ML-r²SCAN predicts that crystalline Ru3Zr on amorphous Al2O3 (remark: a learned potential made the glass) has a rigid work of separation of 3.02 J/m2. ML-r²SCAN with HSE06 band edges predicts that the Ag_S defect in HgS2 in Pnnm (remark: further charges may be stable) has a trap level E_t − E_v (0/-) of 0.83 eV. ML-r²SCAN predicts that Ga2Fe3Li2S2Cl6(001) in P-1 has an ionization potential (IP) of 5.00 eV. ML-r²SCAN predicts that Cu5Pt2Ge in Pbam has a predicted bandgap energy of 0.00 eV. ML-r²SCAN with hybrid band edges predicts that an a-AlTaO4/GaAs stack (remark: a learned potential made the glass; this method failed a lab check) has a conduction-band offset (insulator minus the semiconductor) of 1.65 eV. ML-HSE gives the (010) surface of MnSeO3 in Pbca (from the bulk band edges) an ionization potential (IP) of 6.65 eV. ML-r²SCAN gives amorphous Si52Al32Y16 oxide (remark: a learned potential made the glass) a predicted bandgap with tail states of 4.62 eV. ML-r²SCAN+rVV10 gives NpPbK2S4 in P-1 a hole mass of 1.57 m₀. ML-r²SCAN gives Al2GeS in I-42d a conduction-band effective mass of 0.41 m₀. ML-r²SCAN+rVV10 gives P-421c Pd4Se(110) on P63/mmc InSe(0001) (remark: this method failed a lab check) a work of separation (WoS) of 1.17 J/m2. ML-r²SCAN gives Au2CuRhBa6 in R3 a plasma frequency of 1.74 eV. ML-r²SCAN+rVV10 predicts that CdGeN2 in Pna21 has a r2SCAN-BTE orientationally averaged lattice thermal conductivity at 300 K in the isotopically pure limit of 27.2 W/m-K. ML-r²SCAN+rVV10 gives melt-quenched amorphous 87SiO2·13TiO2 (remark: a learned potential made the glass) an elastic modulus of 63 GPa. ML-r²SCAN predicts that the neutral V_Ge defect in CrGe3 in P42/mnm (Ge-rich) has a defect formation energy of 1.19 eV. ML-r²SCAN predicts that Ga2Al3Mg2Si2Sb in Immm has a plasma frequency of 4.38 eV. ML-HSE predicts that HgBiO2Cl in Pnma has a high-frequency dielectric constant ε_∞ of 4.81.